Surrogate-model predictions

{"compound": "monoclinic HfO2", "system": "Sn on Hf's site next to interstitial Na", "method": "ML-HSE06", "binding energy for Sn_Hf(-2) + Na_i(+1) → Sn_Hf–Na_i(-1) [eV]": 0.75}